Machine-learning estimates, not calculations

estimated HSE06 hybrid DFT predicts that Br on O's site next to Ti on Hf's site in monoclinic HfO2 in P21/c (remark: shallow levels aren't counted) has an Ec − ε(+3/+1) of 4.87 eV.
ML-HSE06 hybrid DFT predicts that the (Mg_Al–Sr_Al) defect complex in theta-Al2O3 (remark: shallow levels aren't counted) has an Ec − ε(-1/-2) of 4.67 eV.